Values estimated by a neural network for possibly hypothetical materials (not first-principles results):

formula, space group, case, functional, remark, result
Cs3Nb2Te11, P21/c, -, ML-r²SCAN+rVV10, -, average electron effective mass 3.1 m_e
LaPd2In, P63/mmc, "In and Pd on each other's sites, charge: 0", ML-r2SCAN, -, close anti-site pair energy 1.21 eV
a-As₂₂Sb₁₂Te₂₃Se₄₃, -, -, ML-r²SCAN+D3, a learned potential made the glass, predicted band gap excluding tail states 1.28 eV
a-Y₀.₅₁Ta₀.₄₉O₁.₃₅N₀.₄₂₆, -, -, ML-r2SCAN, a learned potential made the glass, predicted bandgap with tail states 3.06 eV
Ba2 In1 Zn7, P4̄m2, -, ML-r2SCAN, -, room-temperature resistivity 39.7 uOhm cm
Ge3 Mg1 O12 Sn1 Ti2, P2₁2₁2₁, -, ML-r2SCAN, -, modulus of rigidity (G) 45.3 GPa
interface between YZn₁₂ and 4H-SiC(0001), -, -, ML-r2SCAN, -, interfacial energy γ 1.88 J/m^2
Ga8 Rh1 Se24 V7, P4₁, -, ML-r2SCAN, -, "isotopically pure average lattice thermal conductivity at 300 K (r2SCAN, BTE) 4.4 W/m·K"
ordered Hg₀.₅Zn₀.₅Te, P4̄m2, "Zn hopping between interstitial positions, ion charge: 2, path: the easiest", ML-HSE06 on a learned potential's paths, -, migration energy ΔEm 0.61 eV
Ag2 Ge1 Mg1 O2 S2, Cm, -, ML-r²SCAN+rVV10, -, static εr 10.0
(131)-oriented Au1 Mg2 O3 surface, Cmmm, -, ML-r2SCAN, -, work function 4.69 eV
(102)-oriented Al1 Cd1 Li1 S4 Zn1 surface, I4̄, -, ML-r²SCAN+rVV10, -, surface energy σ 0.74 J/m^2
interface between lutetium diboride and silicon(001), -, -, ML-r2SCAN, -, interfacial energy γ 1.41 J/m^2
ruthenium monosilicide gate on a-Al₂O₃, -, -, ML-r2SCAN, a learned potential made the glass, ideal work of separation with unrelaxed surfaces 1.12 J/m^2
BaHf0.75Ti0.25O3/Sr0.5Pb0.5Hf0.75Sn0.25O3 on LaAl0.75In0.25O3(001), -, -, an ML model of a dielectric-dependent hybrid with spin–orbit coupling, this method failed a lab check, valence band offset ΔEv (positive if lower in Sr₀.₅Pb₀.₅Hf₀.₇₅Sn₀.₂₅O₃) -1.00 eV
Ca3Pd4P4, Pmmm, (021) surface, ML-r2SCAN, -, work function 3.63 eV